Machine-learning estimates for materials that may not exist (not first-principles results).

We ran ML-r²SCAN on HfMo₈O₂₆ (P-1) and found that its V/N is 14 A^3/atom.